{"formula": "Ti4Mo3Rh intermetallic", "sg": "Pmmm", "xc": "ML-HSE06", "estimated band gap [eV]": 0.00}
{"formula": "BiSnSrCsBr8", "sg": "P-1", "xc": "ML-HSE06", "estimated band gap [eV]": 3.13}